Ba4Ga4SnSe12 [Pnn2]
functional: ML-HSE06
estimated band-gap energy: 2.36 eV